Estimates for ideal, clean interfaces

## hexagonal MoP(10-11) deposited on orthorhombic NaAlF4(010)
ML-predicted r²SCAN+rVV10 results
remark: this method failed a lab check: work of separation
work of separation: 0.35 J/m²

## monoclinic Ta2O5(100) deposited on rhombohedral CaPdF6(01-12)
ML-predicted r²SCAN+rVV10 results
work of separation: 1.03 J/m²